These calculated values have been blurred a little, so none is exact.

Next is interstitial F next to interstitial F in 4H-SiC (P63mc), where approximate HSE06 puts the metastable (0/-1) defect level below the bottom of the conduction band at about 0.40 eV.
The approximate HSE06 metastable (+2/+1) defect level below the bottom of the conduction band for N on O's site next to a vacancy of Ga in beta-Ga2O3 (C2/m) (remark: N_O–v_Ga(+1) can rearrange into a lower defect; N_O–v_Ga can rearrange into a lower defect) is 2.54 eV.
Within the approximate HSE06 approximation, the metastable (+5/+4) defect level below the bottom of the conduction band for N on O's site next to interstitial H in monoclinic ZrO2 (P21/c) (remark: N_O–H_i(+5) may not be converged) takes the value 4.23 eV.
For reference, the approximate HSE06 metastable (+4/+3) defect level below the bottom of the conduction band for the complex formed by a Ba-for-Hf substitution and a S-for-O substitution (BaHf–SO) in baddeleyite-type hafnium oxide (remark: Ba_Hf–S_O(+4) may not be converged) is 3.26 eV.
For Mg on Ti's site next to N on O's site in anatase TiO2 (I41/amd), the approximate HSE06 metastable (-1/-2) defect level below the bottom of the conduction band is about 1.34 eV.
Turning to Sr on La's site next to a vacancy of La in rhombohedral LaAlO3 (R-3c) (remark: Sr_La–v_La(-2) has rearranged away from the named sites; the host may rearrange around Sr_La–v_La(-2)), the approximate HSE06 metastable (-1/-2) defect level below the bottom of the conduction band amounts to about 4.52 eV.
[approximate HSE06] The metastable (+1/0) defect level below the bottom of the conduction band for the complex formed by a Zn monovacancy and an interstitial H atom (V_Zn–Hᵢ) in cubic zinc selenide (remark: the host may rearrange around v_Zn–H_i(+1)) is about 1.8 eV.
For the metastable (-3/-4) defect level below the bottom of the conduction band for Mg on Sc's site next to a vacancy of Sc in cubic Sc2O3 (Ia-3) (remark: Mg_Sc–v_Sc(-4) may not be converged), the approximate HSE06 value is about 3.53 eV.
The metastable (-1/-2) defect level below the bottom of the conduction band obtained with approximate HSE06 for an O monovacancy (VO) in A-type lanthanum oxide (remark: a level of v_O(-1) may be missing) is 0.40 eV.
The approximate HSE06 functional places the metastable (+3/+2) defect level below the bottom of the conduction band for C on O's site in monoclinic HfO2 (P21/c) at 1.85 eV.
